Estimated by a model fitted to DFT

P63/mmc PtSb(10-10) on Pnma LaScO3(001) by ML-estimated r2SCAN+rVV10 (remark: this method failed a lab check: work of separation) => work of separation 0.78 J/m²